Learned estimates of DFT results for real and hypothetical materials (not first-principles results).

We ran ML-r2SCAN+rVV10 on the Ag (110)/SnSe monolayer contact and found that its work of separation without relaxation is 0.95 J/m².
We ran ML-r2SCAN+rVV10 on monolayer phosphorene on CoSi2(110) and found that its work of separation without relaxation is 1.93 J/m².
We ran ML-r2SCAN+rVV10 on monolayer PtTe2 on Zn(0001) and found that its work of separation without relaxation is 0.58 J/m².
We ran ML-r2SCAN+rVV10 on the NiAl (110)/arsenene monolayer contact and found that its work of separation without relaxation is 1.11 J/m².
When the HfSiS/GaSe monolayer contact is calculated with ML-r2SCAN+rVV10, the work of separation without relaxation is 0.27 J/m².
When the VS2/MoSi2N4 monolayer contact is calculated with ML-r2SCAN+rVV10, the work of separation without relaxation is 0.32 J/m².
When monolayer BiOCl on TiTe2 is calculated with ML-r2SCAN+rVV10, the work of separation without relaxation is 0.22 J/m².
When the 1T-TaSe2/GaS monolayer contact is calculated with ML-r2SCAN+rVV10, the work of separation without relaxation is 0.26 J/m².
When the IrO2 (110)/BiOBr monolayer contact is calculated with ML-r2SCAN+rVV10, the work of separation without relaxation is 0.74 J/m².
When monolayer SnSe2 on TaS2 is calculated with ML-r2SCAN+rVV10, the work of separation without relaxation is 0.25 J/m².
When the AuAl2 (111)/BiOI monolayer contact is calculated with ML-r2SCAN+rVV10, the work of separation without relaxation is 0.34 J/m².
We ran ML-r2SCAN+rVV10 on monolayer MoSe2 on In(001) and found that its work of separation without relaxation is 0.41 J/m².
When the NiSi2 (110)/GaS monolayer contact is calculated with ML-r2SCAN+rVV10, the work of separation without relaxation is 0.31 J/m².
When monolayer GaS on Co(0001) is calculated with ML-r2SCAN+rVV10, the work of separation without relaxation is 0.85 J/m².
We ran ML-r2SCAN+rVV10 on the TiS2/WSSe monolayer (Se side down) contact and found that its work of separation without relaxation is 0.30 J/m².
When the Pt (111)/SnSe monolayer contact is calculated with ML-r2SCAN+rVV10, the work of separation without relaxation is 1.91 J/m².